README: all listed values are machine-learned estimates of what the stated method would give and should not be cited as calculations or measurements. Some random noise has been added.

Within ML-HSE06, the defect-pair binding energy for the Cr_Si substitutional defect directly beside the Fe interstitial in SiGe, ordered as zinc blende (the real alloy is random) (remark: all defects neutral) comes to about 1.99 eV.
Here the work of separation for the Cr(110)/Zr-ended orthorhombic perovskite-type SrZrO3(101) interface after the addition of 3.0 B atoms per square nanometre (remark: this method failed a lab check: a work of adhesion's change between two substrates) is given by ML-r2SCAN+rVV10 as 1.96 J/m2.
If ML-HSE06 is used for quartz-type GeO2 with a single Zr atom replacing Ge sitting right next to interstitial B, the resulting neutral binding energy (referenced to the two isolated neutral defects, positive if pairing is favoured) is 2.03 eV.
ML-r2SCAN puts the segregation energy for interstitial Pt placed at the VN-on-Si(111) interface (remark: an idealized interface) at -0.69 eV.
Going by ML-r2SCAN+rVV10, the relaxed adhesion energy (work per area to split the interface, minimized over which surface keeps the impurity) for a film of Pb(111) on Nb-ended NbB2(0001) (aluminium diboride structure) with 4.0 atoms/nm² of S at the interface (remark: this method has passed no lab check, and failed one on pairs that react) should be about 1.3 J/m2.
The ML-r2SCAN+rVV10 value of the work of separation (relaxed separated slabs minus the joined interface, per unit area, with the impurity on its preferred side) for the Cr(110)/rock salt-type TaN(001) interface after the addition of F at 0.60 monolayer coverage (remark: this method has passed no lab check, and failed one on pairs that react) is 1.23 J/m2.
Using ML-HSE06, we find that the binding energy (separated minus paired, all defects neutral) for a defect pair in silicon with S on a host lattice site next to substitutional Ru on the Si site is 2.13 eV.
The relaxed work of separation that ML-r2SCAN assigns to CrB-type VB(101) covered first with N at an areal density of 2.0 nm^-2 and then with La(111) (remark: not checked against measurements) is 2.32 J/m2.
Note that the ML-r2SCAN+rVV10 relaxed separation energy per unit area for a film of NiAl(110) on Si-ended CoSi(111) (FeSi structure) with 13.6 atoms of H per square nanometre at the interface (remark: this method has passed no lab check, and failed one on pairs that react) is 1.6 J/m².
ML-HSE06 predicts the binding energy (neutral pair relative to its separate neutral parts, positive if bound) for CaF2 (Fm-3m) with Cd at a site normally held by Ca sitting right next to substitutional P on the Ca site to be 1.1 eV.
Method: ML-HSE06; property: pair binding energy (energy of the isolated neutral defects minus that of the neutral pair); structure: Na occupying one Si site in the first coordination shell of one Bi atom in place of a host Si atom in silicon; value: 2.4 eV.
For the segregation energy (negative when the best interface site is more stable than a site inside the semiconductor) of the S_i defect at the plane of contact between Pt2Ge and Si(001) (remark: an idealized interface), ML-r2SCAN yields about -2.2 eV.
In the case of the defect in silicon made by adding one Pd atom in an interstitial position to a cluster of three Te substituted next to a vacancy (remark: all defects neutral), the interstitial trapping energy from ML-HSE06 is 1.5 eV.
ML-r2SCAN puts the relaxed work of separation (cost per unit area of detaching the film, with the impurity on the more favourable face) for the interface between Ti(0001) and rutile-type ZnF2(100) containing a sheet density of 6.8e14 Zr atoms per cm² (remark: not checked against measurements) at about 2.3 J/m².
